monolayer SnSe2 on TiTe2 was studied in ML-r2SCAN+rVV10, where its rigid work of separation equals 0.3 J/m^2.
Within ML-r2SCAN+rVV10, the ML GeSe/NiSi2(111) interface is found to have a rigid work of separation of 1.1 J/m^2.
Within ML-r2SCAN+rVV10, the ML HfSe2/Ru(0001) interface is found to have a rigid work of separation of 1.4 J/m^2.
Within ML-r2SCAN+rVV10, the ML phosphorene/Pt(110) interface is found to have a rigid work of separation of 3.7 J/m^2.